A fitted model's guesses for possibly hypothetical materials

[ML-r2SCAN+rVV10] a-Ge0.49Se0.27Te0.24 (remark: a learned potential made the glass): Young's modulus = 29.3 GPa
[ML-r2SCAN+rVV10] a-Al0.67Nb0.33O1.83 (remark: a learned potential made the glass): Young's modulus = 127 GPa
[ML-r2SCAN+rVV10] a-Al0.85Ti0.15O1.57 (remark: a learned potential made the glass): Young's modulus = 158 GPa
[ML-r²SCAN] Co0.62Nb0.17Hf0.13Si0.08 metallic glass (remark: a learned potential made the glass; the modulus is about 15% above a fully relaxed glass's): Young's modulus = 151 GPa
[ML-r²SCAN] amorphous Fe56Ta11B20Y13 (remark: a learned potential made the glass; the modulus is about 15% above a fully relaxed glass's): Young's modulus = 121 GPa
[ML-r2SCAN+rVV10] a-As0.51Se0.32Ge0.17 (remark: a learned potential made the glass): Young's modulus = 23.9 GPa
[ML-r2SCAN+rVV10] melt-quenched amorphous AlSiTiOxNy (Al:Si:Ti = 42:31:27, O:N = 50:50) (remark: a learned potential made the glass): Young's modulus = 170 GPa
[ML-r2SCAN+rVV10] a-Zn0.61W0.2Si0.19O1.59 (remark: a learned potential made the glass): Young's modulus = 66 GPa